At the ML-hybrid DFT (HSE06) level, Ge4As3 (space group I-43d) shows a predicted band gap of 0.00 eV.
At the ML-DFT (r2SCAN) level, Nb5Zn3Ga2Cu3Ni2Au5 (space group I4mm) shows a compression modulus of 165 GPa.
At the ML-DFT (r2SCAN) level, a (010)-oriented surface of monoclinic Ga$_{3}$GeCN$_{3}$ (space group Pm, no. 6) shows an E$_{vac}$ − E$_{VBM}$ of 5.46 eV.
At the ML-DFT (r2SCAN) level, a neutral Li vacancy in LiCuSO (space group P4/nmm) (Li-rich) shows a defect formation energy of 3.36 eV.
At the ML-r²SCAN+U level, triclinic ZnMnP$_{2}$O$_{7}$ (space group P$\bar{1}$, no. 2) shows a m$_{e}$* of 0.48 m_e.
According to ML-DFT (r2SCAN), the neutral Co vacancy in rhombohedral In$_{2}$Co$_{3}$GePt$_{6}$ (space group R$\bar{3}$, no. 148) (Co-rich chemical potentials) has a defect formation energy of 0.52 eV.
According to ML-DFT (r2SCAN), orthorhombic CrNi$_{6}$Ir$_{5}$ (space group Immm, no. 71) has a plasma energy ħω_p of 4.23 eV.
At the ML-r²SCAN+rVV10 with HSE06 band edges level, the Zn self-interstitial in trigonal SrZn$_{2}$P$_{2}$ (space group P321, no. 150) (optimal growth conditions for forming the defect) (remark: further charges may be stable) shows a formation energy with the Fermi level at midgap of 2.18 eV.
At the ML-r²SCAN with HSE06's shift level, amorphous Si$_{18.3}$Al$_{17.1}$Sr$_{5.3}$O$_{43.4}$N$_{16}$ (remark: a learned potential made the glass; this method failed a lab check) shows a predicted Tauc-plot optical bandgap of 5.25 eV.
According to ML-r²SCAN+rVV10, the Lu_S + S_Lu antisite pair in rhombohedral LuAlSeS$_{2}$ (space group R3m, no. 160) (charge: 0) has a total energy change on exchanging the positions of two nearby atoms of 7.36 eV.
At the ML-DFT (r2SCAN) level, tetragonal Nd$_{4}$Ge$_{3}$SbPd$_{4}$ (space group P4$_{2}$/mnm, no. 136) shows a compression modulus of 96 GPa.
At the ML-hybrid DFT (HSE06) level, the (100) surface of FeTe2 (space group Pnnm) (from the bulk band edges) shows an E$_{vac}$ − E$_{VBM}$ of 5.03 eV.